compound & symmetry & system & functional & remark & result \\
\hline
CaCuP & P6$_3$/mmc, #194 & substitutional La impurity at the Ca site & ML-r2SCAN with HSE06 band edges & further charges may be stable & (0/+1) level relative to the valence band maximum 0.33 eV \\
GaAs0.8125P0.1875/AlAs0.875Sb0.125 on GaAs(001) & - & - & ML-HSE06+SOC & this method failed a lab check & VBO (first layer relative to the second layer) 0.23 eV \\
Cs$_4$Ag$_2$VSbS$_8$ & C2, #5 & - & ML-GW (G0W0 from r2SCAN) & - & predicted E$_g$ 2.73 eV \\
Ti$_3$InN & Pm$\bar{3}$m, #221 & - & ML-r2SCAN & - & formation energy from the elements -0.96 eV atom⁻¹ \\
SnB$_2$S$_4$ & P2$_1$/c, #14 & (001) slab & ML-r2SCAN & - & ionisation energy 5.79 eV \\
Y$_5$Se$_6$S$_2$ & P4$_3$32, #212 & Se–Y antisite pair, charge: 0 & ML-r2SCAN & - & ΔE for site exchange of a nearby atom pair 4.97 eV \\
PbMo$_2$O$_5$(SbO$_3$)$_2$ & Cmc2$_1$, #36 & - & ML-HSE06 & - & ε$_∞$ 4.21 \\
Sm$_2$LaAu$_3$As$_4$ & I$\bar{4}$2d, #122 & (110) slab & an ML model of the study of adsorption in HSE06+D4 (starting from r2SCAN's structures) & - & CO adsorption energy (HSE06+D4) -0.77 eV \\
R3m molybdenum disulfide (0001)/P$\bar{1}$ HZO(001) [baddeleyite (001)] stack & - & - & ML-r2SCAN+rVV10 with HSE06 band edges & - & VBO (film relative to the substrate) 2.38 eV \\
In$_{0.3125}$Al$_{0.375}$Ga$_{0.3125}$As/aluminum arsenide heterojunction, strained to InP (001) & - & - & ML-HSE06+SOC & this method failed a lab check & CBO (second layer relative to the first layer) 0.20 eV \\
ordered Ag$_2$Te$_{0.5}$Se$_{2.5}$ & P1, #1 & (10$\bar{1}$) slab & ML-r2SCAN & - & ionisation energy 5.20 eV \\
titanium dioxide (TiO$_2$) & Pca2$_1$, #29 & substitutional Nb impurity at the Ti site & ML-HSE06 & further charges may be stable & (0/+1) level relative to the valence band maximum 3.54 eV \\
Sr$_2$Hf$_6$CoN$_{10}$ & C2/m, #12 & - & ML-r2SCAN & - & electronic part of the relative permittivity at the r²SCAN level 8.6 \\
Ca3AlAs3 & Cmcm & (111) surface, from the bulk band edges & ML-HSE06 & - & ionisation energy 3.57 eV \\
amorphous La$_{0.6}$Ta$_{0.4}$O$_{1.9}$ gate dielectric on Ga$_2$AsSb & - & - & ML-r2SCAN with hybrid band edges & a learned potential made the glass; this method failed a lab check & conduction-band offset ΔE$_c$ (insulator minus the semiconductor) 2.44 eV \\
Sr$_2$YAgS$_4$ & P2/m, #10 & (010) slab & ML-r2SCAN & - & ionisation energy 4.48 eV \\
Y$_4$ScGa$_3$Ag$_4$Au & Pmmm, #47 & - & ML-PBEsol & - & intrinsic resistivity at 300 K 45.3 μΩ-cm \\
titanium silicon carbide/beryllium telluride (001) interface & - & - & ML-r2SCAN with HSE06 band edges & this method failed a lab check & n-type Schottky barrier height 1.34 eV \\
Zr$_3$ZnN & Cmcm, #63 & - & ML-PBEsol+SOC & - & intrinsic resistivity at 300 K 56 μΩ-cm \\
ScMnAsO & P4/nmm, #129 & (102) slab & an ML model of the study of adsorption in HSE06+D4 (starting from r2SCAN's structures) & - & O adsorption energy (HSE06+D4) -0.21 eV \\
KRbBi$_2$O$_4$ & Cc, #9 & - & ML-r2SCAN, quasi-harmonic to first order & - & α$_V$/3 at room temperature (r2SCAN) 19.4 ppm/°C \\
72.6SiO$_2$·20.4B$_2$O$_3$·7La$_2$O$_3$ glass & - & - & ML-r2SCAN & a learned potential made the glass & DC dielectric constant 5.46 \\
Fe$_2$ReTcSe$_4$ & R$\bar{3}$m, #166 & - & ML-r2SCAN & - & predicted E$_g$ 0.08 eV \\
Te$_{11}$S$_4$ & C2, #5 & - & ML-r2SCAN+rVV10 & - & modulus of elasticity in shear 11.2 GPa \\